These calculated values have been blurred a little, so none is exact.

Note on Ti2Ga3 on diamond(110) (remark: this method failed its lab check): p-type Schottky barrier height with approximate r2SCAN with HSE06 band edges is 0.60 eV.
Going by approximate r2SCAN+rVV10, the work per unit area to separate the interface into two free surfaces for cubic Ge(111)/trigonal CaSb2O6(10-11) should be 1.7 J/m².
Within the approximate r²SCAN approximation, the energy difference ΔE (substitutional site in the 3rd Si atomic plane minus main interfacial site) for Al in place of Ge or Si at the interface of Si0.5Ge0.5 on Si(111) (1.95×10¹⁴ per cm²) (remark: the alloy is an ordered stand-in) takes the value about 0.27 eV.
The activation energy of the diffusion coefficient obtained with approximate r²SCAN for diffusion of tungsten-site molybdenum via tungsten vacancies in W (Im-3m, bcc) is about 5.07 eV.
In approximate r²SCAN, the solute-vacancy binding energy (positive when binding is favorable) associated with diffusion of gold-site indium via gold vacancies in Au (Fm-3m, fcc) is about 0.1 eV.
Our approximate HSE estimate of the complex binding energy (energy released on pairing) for neutral defects for the H_i–V_N complex in β-Si3N4 (remark: the host may rearrange around v_N–H_i(0)) is 4.01 eV.
Within the approximate r²SCAN approximation, the acceptor ionization energy (0/-) for C on B's site next to Si on B's site in BN (F-43m) (remark: at or just beyond a band edge in HSE06) takes the value 5.38 eV.
